Estimates, from a fitted model

# ML-estimated static dielectric constant ε_s; ML-estimated formation enthalpy [eV per atom]; ML-estimated melting point T_m [K]; ML-estimated modulus of elasticity [GPa]; ML-estimated modulus of rigidity [GPa]
AsI5 8.1 -0.06 385 13 5.2
Sr3YTa3O12 28.5 -3.4 1968 180 71
CuO9Sr3Ta2 (P-3m1) 27.4 -3.0 2115 180 70
RbSrF3 7.1 -3.7 1373 55 21.8
Hf0.25Ti0.25Si0.175Sn0.25Ge0.075O2 18.7 -2.9 1771 220 83
ZnHfTa2Ga4O14 17.5 -2.7 1822 190 69
PNi3H3S2O11 6.7 -1.5 1033 100 38.1
Na2Zn(CO3)2 7.7 -1.8 940 77 30.3
dysprosium(III) selenide (Dy2Se3) 18.2 -2.1 1923 80 32.8
Sr5Nb6V4O30 21.5 -2.9 1633 120 46.9
LaTbO3 27.8 -3.8 2519 170 67
orthorhombic AgTa0.28Nb0.72O3 (Pbcm) 281 -2.1 1490 160 61
Li0.9Rb0.1F 8.0 -3.2 989 90 35.7
Sr3Sn3H18W2O24 9.4 -1.7 880 57 22.2
Ba2Ce0.0178DyGd0.0002NbO6.04 41.1 -3.4 2690 200 81
Sr0.07Ba0.93TiO3 353 -3.5 1870 190 75